Surrogate-model predictions

We ran estimated HSE on a pair made of Sn replacing C and Sn replacing C in 4H-SiC and found that its E<sub>bind</sub> (positive means attraction) for (Sn<sub>C</sub>–Sn<sub>C</sub>)<sup>0</sup> from Sn<sub>C</sub><sup>0</sup> + Sn<sub>C</sub><sup>0</sup> is -0.48 eV. When a pair made of an interstitial F atom and C replacing Hf in m-HfO<sub>2</sub> is calculated with ML-estimated HSE, the E<sub>bind</sub> (positive means attraction) for Fermi level at the host's own trapped hole's level is 0.57 eV. We ran estimated HSE on Te on O's site next to interstitial Na in beta-Ga2O3 (C2/m) (remark: shallow levels aren't counted) and found that its (+3/+1) CTL above the VBM is 1.31 eV. We ran ML-predicted HSE on a pair made of C replacing O and Be replacing Al in alpha-Al<sub>2</sub>O<sub>3</sub> (remark: shallow levels aren't counted) and found that its (−1/−2) CTL above the VBM is 4.69 eV.